# Machine-learning estimates for materials that may not exist

When amorphous Si0.51B0.24Bi0.16Zr0.09Ox is calculated with ML-r²SCAN+rVV10 (remark: a learned potential made the glass), the mass per unit volume is 3.53 g/cm³. We ran ML-r2SCAN meta-GGA on amorphous Zr–B–P (57 at.% Zr, 24 at.% B and 19 at.% P) (remark: a learned potential made the glass) and found that its mass per unit volume is 5.85 g/cm³. When amorphous zinc barium oxide (Ba/(Zn+Ba) = 0.21) is calculated with ML-r²SCAN+rVV10 (remark: a learned potential made the glass), the mass per unit volume is 5.56 g/cm³. When amorphous Hf0.51La0.3Zr0.19Ox is calculated with ML-r²SCAN+rVV10 (remark: a learned potential made the glass), the mass per unit volume is 7.65 g/cm³. We ran ML-r²SCAN+rVV10 on amorphous Hf0.55Al0.32Lu0.13Ox (remark: a learned potential made the glass) and found that its mass per unit volume is 7.86 g/cm³. When amorphous Si–B–P (77 at.% Si, 14 at.% B and 9 at.% P) is calculated with ML-r2SCAN meta-GGA (remark: a learned potential made the glass), the mass per unit volume is 3.74 g/cm³. When amorphous Al62Y20Si18 oxide is calculated with ML-r²SCAN+rVV10 (remark: a learned potential made the glass), the mass per unit volume is 3.47 g/cm³. We ran ML-r²SCAN+rVV10 on amorphous Ag–Ge–Te–Se (57 at.% Ag, 19 at.% Ge, 18 at.% Te and 6 at.% Se) (remark: a learned potential made the glass) and found that its mass per unit volume is 7.90 g/cm³. When amorphous Fe–Mo–B (64 at.% Fe, 6 at.% Mo and 30 at.% B) is calculated with ML-r2SCAN meta-GGA (remark: a learned potential made the glass), the mass per unit volume is 7.38 g/cm³. When amorphous Fe–Ta–Si–B (83 at.% Fe, 7 at.% Ta, 2 at.% Si and 8 at.% B) is calculated with ML-r2SCAN meta-GGA (remark: a learned potential made the glass), the mass per unit volume is 8.48 g/cm³. We ran ML-r²SCAN+rVV10 on amorphous Ag–As–Te (2 at.% Ag, 37 at.% As and 61 at.% Te) (remark: a learned potential made the glass) and found that its mass per unit volume is 5.53 g/cm³. We ran ML-r²SCAN+rVV10 on amorphous Cu–As–Se (23 at.% Cu, 10 at.% As and 67 at.% Se) (remark: a learned potential made the glass) and found that its mass per unit volume is 4.78 g/cm³. When amorphous Ge–Sb–Te–Se (37 at.% Ge, 37 at.% Sb, 12 at.% Te and 14 at.% Se) is calculated with ML-r²SCAN+rVV10 (remark: a learned potential made the glass), the mass per unit volume is 5.60 g/cm³. We ran ML-r²SCAN+rVV10 on amorphous Zr0.38Hf0.35Bi0.23Nb0.04Ox (remark: a learned potential made the glass) and found that its mass per unit volume is 7.60 g/cm³. We ran ML-r2SCAN meta-GGA on amorphous Ti70B26P4 (remark: a learned potential made the glass) and found that its mass per unit volume is 4.49 g/cm³. We ran ML-r²SCAN+rVV10 on amorphous Zn45In28Mg27 oxide (remark: a learned potential made the glass) and found that its mass per unit volume is 5.41 g/cm³.